Crystal  Space group  System  Theory  Remark  Result
AlIn7As8  F-43m, No. 216  Hg substituting for In  ML-DFT-HSE06  further charges may be stable  transition level above valence band (0/-1) 0.03 eV
B19 PtMo  -  molybdenum–platinum anti-site defect pair, charge: 0  ML-DFT-r2SCAN  -  energy to exchange two nearby atoms 1.23 eV
ScCsO2  R-3m, No. 166  -  ML-DFT-r2SCAN  -  static permittivity 21.6
CuNaSi3S7  P3_1, No. 144  S vacancy  ML-r2SCAN with HSE06 band edges  further charges may be stable  transition level above valence band (0/-1) 2.39 eV